Within ML-hybrid DFT (HSE06), the (011) surface of KMgIn4SbTeP4 in P-1 (from the bulk band edges) is found to have an ionization potential of 4.5 eV.
Within ML-HSE06 + spin-orbit coupling, the interface of InGaAs (In content 81.25%) with ZnSSe (Se content 87.5%), pseudomorphic on InP(001) (remark: this method failed a lab check) is found to have a hole barrier from the first layer into the second of 0.8 eV.
monolayer ZrS3 contacted by NiSi2(111) was studied in ML-r2SCAN+rVV10, where its unrelaxed work of separation equals 0.4 J/m².
A neutral Ni vacancy in Sr2NiO3 in Immm (Ni-rich) was studied in ML-DFT (r2SCAN), where its defect formation energy equals 2.1 eV.
Within ML-DFT (r2SCAN), Fe/Ge site exchange in trigonal Fe5Ge in #164 (charge: 0) is found to have an energy to exchange two nearby atoms of 0.0 eV.
orthorhombic Al2O5V in #63 was studied in ML-HSE06, on the structure from r2SCAN, where its electronic permittivity equals 4.0.
The point defect Ni_F in rhombohedral F6GeMg in #148 was studied in ML-r2SCAN with HSE06 band edges (remark: further charges may be stable), where its transition level above valence band (0/-1) equals 7.0 eV.
Within an ML model of a learned potential, 75.8SiO2-21.7Al2O3-2.5Ta2O5 glass (mol%) is found to have a density of 2.6 g/cm³.
monoclinic O8Tc2Te in #12 was studied in ML-r2SCAN+rVV10, where its predicted band gap equals 0.0 eV.
Within ML-r2SCAN+rVV10, the (112) surface of tetragonal Cr2Si in #140 is found to have a surface energy of 2.2 J/m².
C2H7N4S5PZn in P21/c was studied in ML-r2SCAN+rVV10, where its hole mass equals 5 m_e.
the NiSi2–AlGaN2(0001) interface was studied in ML-DFT (r2SCAN), where its interface energy equals 1.2 J/m².
Within ML-hybrid DFT (HSE06), orthorhombic Nd2O12S3 in #60 (remark: 4f levels left out) is found to have a predicted band gap of 7.6 eV.
Within ML-r2SCAN+rVV10, Si39H61 glass (1.679 g/cm3) (remark: a learned potential made the glass) is found to have a Young's modulus of 35 GPa.
Within ML-r2SCAN+U, monoclinic ClCoF6Rb in #12 is found to have a mean electron mass of 20 electron masses.
amorphous Co62La20Zn18 oxide was studied in ML-DFT (r2SCAN) (remark: a learned potential made the glass), where its static dielectric constant equals 17.
Within ML-r2SCAN+rVV10, the (130) surface of orthorhombic InLiTe3Zn in #20 is found to have an ionization potential of 5.5 eV.
BaLaY6 in Pm was studied in ML-DFT (r2SCAN), where its predicted band gap equals 0.0 eV.
Within ML-r2SCAN+rVV10, hexagonal B2Ga in #191 is found to have a shear modulus of 74 GPa.
Within ML-hybrid DFT (HSE06), NiPSe3 in C2/m is found to have an electronic permittivity of 8.
monoclinic BiMo2Na3Se6 in #12 was studied in ML-DFT (r2SCAN), where its hole mass equals 1.7 m_e.
Within ML-DFT (r2SCAN), orthorhombic N8Si2Sr3Ta2 in #29 is found to have a shear modulus of 50 GPa.
the Mo3Os–GaN(0001) interface was studied in ML-DFT (r2SCAN), where its interface energy equals 1.9 J/m².
hexagonal YSi2(11-20)/rhombohedral InSe(0001) was studied in ML-r2SCAN+rVV10 (remark: this method failed a lab check), where its work of separation equals 0.4 J/m².